Neither calculated nor measured, every value below is a machine-learned model's estimate of what the named method would find. Some random noise has been added.

If ML-estimated HSE06 is used for a vacancy with two In and one N on neighbouring lattice sites in Ge, the resulting full dissociation energy (cost of separating the cluster into a vacancy and individual dopants, all neutral) is 3.6 eV.
With exchange and correlation described by ML-estimated HSE06, the defect binding energy (pair and separate parts all uncharged, positive means bound) for the first-neighbour pair formed by the N interstitial and Y occupying one Ge site in Ge is 2.6 eV.
System: Sn substituting for Ge as a nearest neighbour of the F_Ge substitutional defect in Ge (remark: all defects neutral); functional: ML-estimated HSE06; binding energy: about 1.05 eV.
For a system consisting of the defect in Si (Fd-3m) made by adding a single N interstitial to a vacancy whose nearest neighbours include four B, the ML-estimated HSE06 trapping energy (energy released when the neutral cluster binds one more neutral interstitial) is 1.9 eV.
Turning to an extra Ag atom between lattice sites added to the dopant-decorated vacancy NV in germanium, the ML-estimated HSE06 incremental binding energy (separate cluster and interstitial minus the combined complex, all neutral) amounts to 3.7 eV.
In the case of vanadium at a site normally held by Si with substitutional Re on the Ge site as its nearest neighbour in SiGe, ordered as zinc blende (the real alloy is random), the neutral binding energy (referenced to the two isolated neutral defects, positive if pairing is favoured) from ML-estimated HSE06 is 2.09 eV.
For the complex formed when the Mn_i defect joins a vacancy with three Al on neighbouring lattice sites in germanium (remark: all defects neutral), ML-estimated HSE06 gives the interstitial trapping energy as 3.1 eV.
For the Sc interstitial next to O at an interstitial site in SiGe (F-43m), the binding energy (energy released when two neutral defects form a neutral pair) expected from ML-estimated HSE06 is about 1.21 eV.
ML-estimated HSE06 | the nearest-neighbour configuration of one O atom in place of a host Ge atom and a single F atom replacing Ge in SiGe | binding energy (drop in energy from two distant neutral defects to one neutral pair) | about 1.4 eV
At the ML-estimated HSE06 level, the neutral-pair binding energy for SiGe, ordered as zinc blende (the real alloy is random) with substitutional Mg on the Si site sitting right next to substitutional As on the Ge site is 2.0 eV.
The ML-estimated HSE06 neutral-state binding energy for the Nb interstitial and one Bi atom in place of a host Ge atom on neighbouring sites in germanium is about 0.4 eV.
For reference, the ML-estimated HSE06 binding energy (cost of moving the two defects far apart, all species neutral) for silicon containing the F-on-Si substitution and the Ni-on-Si substitution as nearest neighbours is 2.0 eV.
Question: For the H-on-Ge substitution with vanadium at an interstitial site as its nearest neighbour in germanium, what is the binding energy (drop in energy from two distant neutral defects to one neutral pair) in ML-estimated HSE06? Answer: 3.1 eV.
Evaluating the binding energy (neutral pair relative to its separate neutral parts, positive if bound) for the Ni-on-Si substitution and Hf on the Si sublattice on neighbouring sites in SiGe (F-43m) with ML-estimated HSE06 gives 1.1 eV.
According to ML-estimated HSE06, the binding energy for the nearest-neighbour configuration of one Ni atom in an interstitial position and one Hf atom in an interstitial position in silicon (remark: all defects neutral) equals 1.10 eV.
This section concerns the complex formed when a single Li interstitial joins the Zn4V cluster in Ge (remark: all defects neutral), whose stepwise interstitial binding energy in ML-estimated HSE06 is 1.4 eV.
